Machine-learning estimates, not calculations

β-Ga2O3 (C2/m), single Cl atom replacing O directly beside Mo occupying one Ga site; ML-estimated HSE06 (remark: shallow levels aren't counted); transition level above valence band (+3/+2): 1.59 eV